Machine-learning estimates, not calculations

## 4H-SiC (P6<sub>3</sub>mc), W diffusing interstitially, +3 charge state
ML-predicted DFT-r2SCAN results
migration barrier: 2.21 eV

## rhombohedral LiTaO<sub>3</sub> (R3c), Nb diffusing interstitially, +2 charge state
ML-estimated DFT-r2SCAN results
migration barrier: 2.42 eV

## monoclinic ZrO<sub>2</sub> (P2<sub>1</sub>/c), Ru diffusing interstitially, +2 charge state
ML-predicted DFT-r2SCAN results
migration barrier: 3.61 eV

## monoclinic HfO<sub>2</sub> (P2<sub>1</sub>/c), Fe diffusing interstitially, +1 charge state
ML-DFT-r2SCAN results
migration barrier: 2.93 eV

## fluorite-type CaF<sub>2</sub> (Fm-3m), Cr diffusing interstitially, +2 charge state
ML-estimated DFT-r2SCAN results
migration barrier: 1.81 eV

## θ-Al<sub>2</sub>O<sub>3</sub> (C2/m), Ta diffusing interstitially, +3 charge state
estimated DFT-r2SCAN results
migration barrier: 1.76 eV

## zinc-blende ZnTe (F-43m), H diffusing interstitially, +1 charge state
surrogate DFT-HSE06 results
migration barrier: 0.49 eV